Surrogate-model predictions for materials that may not exist.

amorphous Hf47Al45Si8 oxynitride with 18% N by ML-r2SCAN+rVV10 (remark: a learned potential made the glass) → mass per unit volume 6.66 g/cc
a-As0.38Sb0.05Te0.57 by ML-r2SCAN+rVV10 (remark: a learned potential made the glass) → mass per unit volume 5.47 g/cc
a-Ta0.33Bi0.25La0.23Ti0.19O1.925 by ML-r2SCAN+rVV10 (remark: a learned potential made the glass) → mass per unit volume 7.21 g/cc
amorphous Ge21Sb10Se47S22 by ML-r2SCAN+rVV10 (remark: a learned potential made the glass) → mass per unit volume 3.96 g/cc
a-Si0.61P0.26Ba0.08Na0.05O1.975 by ML-r2SCAN+rVV10 (remark: a learned potential made the glass) → mass per unit volume 2.59 g/cc
a-Ge0.41Si0.17Se0.42 by ML-r2SCAN+rVV10 (remark: a learned potential made the glass) → mass per unit volume 4.32 g/cc
a-BTiOxNy (B:Ti = 60:40, O:N = 64:36) by ML-r2SCAN+rVV10 (remark: a learned potential made the glass) → mass per unit volume 2.99 g/cc
Fe0.63Ni0.12P0.13C0.12 metallic glass by ML-DFT-r2SCAN (remark: a learned potential made the glass) → mass per unit volume 7.22 g/cc
a-Ag0.44Zn0.04Ge0.52 by ML-r2SCAN+rVV10 (remark: a learned potential made the glass) → mass per unit volume 7.52 g/cc
a-Hf0.86Ge0.07Si0.07O2 by ML-r2SCAN+rVV10 (remark: a learned potential made the glass) → mass per unit volume 8.65 g/cc
a-As0.28Sb0.42Te0.3 by ML-r2SCAN+rVV10 (remark: a learned potential made the glass) → mass per unit volume 5.82 g/cc
a-Ga0.27Ge0.21Sb0.25Te0.27 by ML-r2SCAN+rVV10 (remark: a learned potential made the glass) → mass per unit volume 5.60 g/cc